Values estimated by a neural network for real and hypothetical materials (not calculations)

ML-r²SCAN with HSE06 band edges run on NbCrN on a GaN(0001) substrate (remark: this method failed a lab check) finished: electron barrier = 0.7 eV
ML-r²SCAN with HSE06 band edges run on Hf5Si3 on a Si(001) substrate, with segregated C (remark: this method failed a lab check) finished: electron barrier = 0.3 eV
ML-r²SCAN with HSE06 band edges run on Mg5Ga2 on an InAs(001) substrate (remark: this method failed a lab check) finished: electron barrier = -0.6 eV
ML-r²SCAN with HSE06 band edges run on Sc5Si3 on a Si(001) substrate, with segregated Zr (remark: this method failed a lab check) finished: electron barrier = 0.2 eV
ML-r²SCAN with HSE06 band edges run on Na on a β-Ga2O3(100) substrate (remark: this method failed a lab check) finished: electron barrier = 0.0 eV
ML-r²SCAN with HSE06 band edges run on ZrGa2 on an AlGaAs2(001) substrate (remark: this method failed a lab check) finished: electron barrier = 0.8 eV
ML-r²SCAN with HSE06 band edges run on Pd3P on 3C-SiC(110) (remark: this method failed a lab check) finished: electron barrier = 0.6 eV
ML-r²SCAN with HSE06 band edges run on Sc2Pt on ZnO(000-1) (remark: this method failed a lab check) finished: electron barrier = -0.1 eV
ML-r²SCAN with HSE06 band edges run on ZrGa on an AlP(110) substrate (remark: this method failed a lab check) finished: electron barrier = 0.5 eV
ML-r²SCAN with HSE06 band edges run on PdGa on a GaN(0001) substrate (remark: this method failed a lab check) finished: electron barrier = 1.2 eV
ML-r²SCAN with HSE06 band edges run on ScRh on Cd2SeTe(001) (remark: this method failed a lab check) finished: electron barrier = -0.1 eV
ML-r²SCAN with HSE06 band edges run on V2AlC on Ga2AsSb(001) (remark: this method failed a lab check) finished: electron barrier = 0.0 eV
ML-r²SCAN with HSE06 band edges run on Ni2In3 on O-terminated diamond(110) (remark: this method failed a lab check) finished: electron barrier = 3.7 eV
ML-r²SCAN with HSE06 band edges run on Ca5Au3 on a ZnO(0001) substrate (remark: this method failed a lab check) finished: electron barrier = -0.4 eV
ML-r²SCAN with HSE06 band edges run on PdCu3 on a GaAs(110) substrate (remark: this method failed a lab check) finished: electron barrier = 0.7 eV
ML-r²SCAN with HSE06 band edges run on AuSn on a ZnTe(001) substrate (remark: this method failed a lab check) finished: electron barrier = 1.2 eV
ML-r²SCAN with HSE06 band edges run on ScSe on a GaN(0001) substrate (remark: this method failed a lab check) finished: electron barrier = 0.8 eV
ML-r²SCAN with HSE06 band edges run on Re2P on an InP(001) substrate (remark: this method failed a lab check) finished: electron barrier = 0.4 eV
ML-r²SCAN with HSE06 band edges run on TiSe on a β-Ga2O3(001) substrate (remark: this method failed a lab check) finished: electron barrier = -0.1 eV
ML-r²SCAN with HSE06 band edges run on ScRh3 on a GaAs(110) substrate (remark: this method failed a lab check) finished: electron barrier = 0.5 eV
ML-r²SCAN with HSE06 band edges run on CaAu5 on AlN(10-10) (remark: this method failed a lab check) finished: electron barrier = 2.7 eV
ML-r²SCAN with HSE06 band edges run on CaSi on a ZnO(0001) substrate (remark: this method failed a lab check) finished: electron barrier = -0.8 eV
ML-r²SCAN with HSE06 band edges run on Zn on AlGaN2(10-10) (remark: this method failed a lab check) finished: electron barrier = 1.9 eV
ML-r²SCAN with HSE06 band edges run on ZrIr2 on a ZnO(0001) substrate (remark: this method failed a lab check) finished: electron barrier = -0.7 eV